Values estimated by a neural network.

Calculations on non-crystalline Al$_{0.56}$Si$_{0.26}$Y$_{0.18}$O$_{0.798}$N$_{0.555}$ with ML-r²SCAN (remark: a learned potential made the glass) yield a total dielectric constant (electronic + ionic) of 10.8.

With ML-r²SCAN, we obtain for non-crystalline 38.5PbO–26.4TeO$_{2}$–25.3TiO$_{2}$–9.9Bi$_{2}$O$_{3}$ (mol%) (remark: a learned potential made the glass) a total dielectric constant (electronic + ionic) of 23.4.

Calculations on amorphous Al42Si32Ta26 oxynitride with 10% N with ML-r²SCAN (remark: a learned potential made the glass) yield a total dielectric constant (electronic + ionic) of 8.8.

Calculations on amorphous Al70In30 oxide with ML-r²SCAN (remark: a learned potential made the glass) yield a total dielectric constant (electronic + ionic) of 10.7.